Approximate values from a learned model for possibly hypothetical materials (not first-principles results).

YAgPb [P-62m], neutral Y vacancy / ML-r2SCAN / change of the net moment by a vacancy -0.001 μB
Al₂Yb₅Sb [C222₁] / ML-r2SCAN / elastic constant (C33) 71 GPa
Be2InSiS10N3 [C2/m] / ML-r2SCAN+rVV10 / electron density of states mass 2.31 m_e
Mg3InAl [Cmcm] / ML-r2SCAN / volume 21.4 Å³/atom
Pt₂Ca₁₃ [P1̄] / ML-r2SCAN / states at Fermi level 0.87 per eV per atom
GaSiSe4 [I-4] / ML-r2SCAN+rVV10 / reflectance (450 nm) 20.8 %
ErLiRb₂Cl₆ [Fm3̄m] / ML-r2SCAN+rVV10 / elastic constant (C44) 13.6 GPa
beta-LiAsSe₂, Sb on the Li site, in the growth that favours it most / ML-r2SCAN with HSE06 band edges (remark: further charges may be stable) / formation energy with Fermi level at valence band top (charge +1) 0.36 eV